Machine-learning estimates, not calculations

Formula  Method  Remark  Work of interfacial separation [J/m²]
cubic ScPt(111)/cubic CdTe(111)A stack  ML-estimated r²SCAN+rVV10  this method failed a lab check: work of separation  1.66
rhombohedral Sb2Te2Se(0001)/rhombohedral KBrO3(11-20) stack  ML-estimated r²SCAN+rVV10  -  0.22
body-centered tetragonal In(101)/hexagonal LiPd(10-11) stack  ML-estimated r²SCAN+rVV10  -  1.92
cubic MgPd(110)/cubic TiIr3(110) stack  ML-estimated r²SCAN+rVV10  -  3.47
Fm-3m YSe(100) on Fm-3m InTe(110)  ML-estimated r²SCAN+rVV10  -  1.04
hexagonal Zr(0001)/bcc K(110) stack  ML-estimated r²SCAN+rVV10  -  0.94
fcc Th(111)/cubic NiMnSb(100) stack  ML-estimated r²SCAN+rVV10  -  3.15
C15 LuIr2(100)/tetragonal YB4(001) stack  ML-estimated r²SCAN+rVV10  -  4.54